Neural-network predictions (not simulated directly)

At the ML-r2SCAN+rVV10 with HSE06 band edges level, I-42d MgGeP2(100) on F-43m GaN(110) shows a valence band offset ΔE_v (positive if lower in GaN) of 1.4 eV. At the ML-r2SCAN with HSE06 band edges level, YIr2 on an AlN(000-1) substrate (remark: this method failed a lab check) shows a φ_Bn of 1.7 eV. According to ML-r2SCAN with HSE06's shift, glassy Sb37Se32As31 (remark: a learned potential made the glass; this method failed a lab check) has a predicted Tauc band gap of 0.7 eV. According to ML-r2SCAN+U, triclinic CdMn2(P2O7)2 (P-1) has a predicted energy band gap of 1.6 eV. At the ML-r2SCAN with HSE06's shift level, amorphous As24Ge10Sb11Te55 (remark: a learned potential made the glass; this method failed a lab check) shows a predicted Tauc band gap of 0.7 eV. At the ML-rev-vdW-DF2 level, orthorhombic Tc4Sn6Po2Te3Se9 (Cmcm) shows a formation energy from the elements of -0.3 eV per atom. At the ML-r2SCAN level, the Ga_Ge + Ge_Ga antisite pair in trigonal Ca3Ga3TaGe2O14 (P321) (charge: 0) shows an antisite pair formation energy (nearby sites) of 0.8 eV. According to ML-r2SCAN+U, a neutral F vacancy in CrF2 (P21/c) (F-rich) has an energy of formation of 5.7 eV. At the ML-HSE06, on the structure from r2SCAN level, Ba2CuSbPS8 (Cmc21) shows an electronic dielectric constant of 5.3. At the ML-r2SCAN level, the trigonal Rh2Ga2Ge (01-12) surface (P-3m1) shows a work function φ of 4.7 eV. At the ML-r2SCAN level, reznitskyite (CaMgVO4F) shows an ε_s of 12. At the ML-r2SCAN+rVV10 level, the interface between W(110) and MoO2(010) (remark: this method failed a lab check) shows an ideal work of separation (W_sep) of 3.2 J/m2.